Estimates, from a fitted model

compound | ML-estimated atomic volume [Å³]
Ba4AgIr3O12 | 14.44
Ti3H8 | 6.57
NaBrH10C4Se2F6 | 12.35
Cr4Si3S12 | 18.94
Li2V4Zn4O15 (C2/c, no. 15) | 11.96
AlGaFe2P4 | 16.59
Cs2Si3 | 34.1
Ce5Br9O2 | 28.2